Neural-network predictions for known or invented materials (not first-principles results).

With ML-HSE06, we obtain for Ba3 Cu1 S6 (space group P2/m) an electronic permittivity of 5.70. With ML-r2SCAN, we obtain for the interface between largely disordered Mn3Os and ZrO2 (remark: a learned potential made the glass; this method failed a lab check) an effective work function of 4.22 eV. With ML-r2SCAN+rVV10, we obtain for C4H10AuO2PSe2 (space group Iba2) an estimated band gap of 1.98 eV. With ML-r2SCAN+rVV10, we obtain for amorphous B47Li29Zn24 oxide (remark: a learned potential made the glass) a Young's modulus of 62 GPa. With ML-r2SCAN+rVV10, we obtain for a Ru4Si3(010) (Pnma)/BaTiO3(11-20) (R3m) junction (remark: this method failed a lab check) a work of separation of 1.47 J/m². Calculations on the (001) surface of Hf2Mg3Pd2Pt (space group I4/mmm) with ML-RPBE yield an adsorption energy of CO by RPBE of -0.85 eV. Calculations on the (010) surface of Ti5NbC3 (space group C2/m) with ML-r2SCAN yield a surface energy of 2.69 J/m². With ML-r2SCAN+rVV10, we obtain for Au1 Pt1 Y4 (space group C2/c) a plasma frequency of 2.14 eV. With ML-r2SCAN, we obtain for Cr4 Mn12 Tb3 (space group Cmce) a plasma frequency of 1.35 eV. With ML-r2SCAN, we obtain for F8 Os1 Tl1 (space group P4/nmm) a formation energy of -1.95 eV per atom. With ML-r2SCAN, we obtain for Ca4As2O (space group I4/mmm) a shear modulus of 44.9 GPa. Calculations on Au1 Cu1 K4 Sb2 (space group P-1) (temperature: 300) with ML-r2SCAN+rVV10 yield a mean lattice thermal conductivity with one isotope of each element at 300 K by the Boltzmann equation in r2SCAN of 0.67 W/(m K). Calculations on the (0001) surface of NaCu3S2 (space group P-3m1) with ML-r2SCAN+rVV10 yield an ionization energy of 3.67 eV. With ML-r2SCAN, we obtain for Bi2 Na2 O6 Pt1 (space group C2/m) an electron effective mass of 0.86 electron masses. Calculations on a GeO2(10-10) (P3_121)/AlAs(110) (F-43m) junction with ML-r2SCAN+rVV10 (remark: this method failed a lab check) yield a work of separation of 1.98 J/m². Calculations on Ga25As38S37 glass (at.%) with ML-r2SCAN+rVV10 (remark: a learned potential made the glass) yield a Young's modulus of 37.4 GPa. With ML-HSE06 + SOC, we obtain for a HgCdTe (43.75% Hg)/ZnSeTe (68.75% Te) heterostructure on a (001) CdTe substrate (remark: this method failed a lab check) a hole barrier from the first layer into the second of 0.05 eV. With ML-r2SCAN+rVV10, we obtain for amorphous Sb7Te66Se27 (remark: a learned potential made the glass) a Young's modulus of 18.5 GPa. Calculations on (Nb2O5)0.905(SiO2)0.095 glass with ML-r2SCAN (remark: a learned potential made the glass) yield a static dielectric constant of 22.6. Calculations on the Al4 C1 N3 Ti8 (0001) surface (space group P-3m1) with ML-r2SCAN yield a surface energy of 2.25 J/m². With ML-r2SCAN, we obtain for Hf4 Lu2 Ra1 S12 (space group C2/m) an electronic permittivity by r2SCAN of 5.69. With ML-r2SCAN+U, we obtain for KTlNiF6 (space group P-31m) (remark: without LO-TO splitting) a highest zone-center phonon of 469 cm⁻¹. With ML-r2SCAN+rVV10, we obtain for a Sn(101) (I4_1/amd)/GeAsSe(001) (Pnna) junction (remark: this method failed a lab check) a work of separation of 0.36 J/m². Calculations on H1 I1 Mg1 S1 (space group P6_3mc) with ML-TASK yield an estimated band gap of 4.95 eV.